# ML estimates (not first-principles results)

Er2Pt on AlGaN2(0001) | ML-r²SCAN | interface energy: -0.10 J/m²
Y2In/β-Ga2O3(100) Schottky junction | ML-r²SCAN | interface energy: -5.82 J/m²
ScNi2Ga on InAs(110) | ML-r²SCAN | interface energy: 0.04 J/m²
Pd3B/Ge(111) Schottky junction | ML-r²SCAN | interface energy: -0.03 J/m²
CoSi on GaP(001) | ML-r²SCAN | interface energy: 1.81 J/m²
HfRh3 on GaN(10-10) | ML-r²SCAN | interface energy: 1.47 J/m²
Cr3Ge/AlAs(001) Schottky junction | ML-r²SCAN | interface energy: 1.88 J/m²
YIn3/BP(001) Schottky junction | ML-r²SCAN | interface energy: 0.73 J/m²
Ni on ZnTe(001) | ML-r²SCAN | interface energy: 1.36 J/m²
TiGe2/Ga2AsP(110) Schottky junction | ML-r²SCAN | interface energy: 0.95 J/m²
PdSn/Cd2SeTe(001) Schottky junction | ML-r²SCAN | interface energy: 0.76 J/m²
Cr3Si/In2AsP(110) Schottky junction | ML-r²SCAN | interface energy: 1.93 J/m²